# Output of a DFT surrogate for real and hypothetical materials

| Crystal | Symmetry | Method | Predicted electronic band gap [eV] |
|---|---|---|---|
| monoclinic Zr3NTe3 | P2_1/m, No. 11 | ML-DFT (r2SCAN) | 0.0 |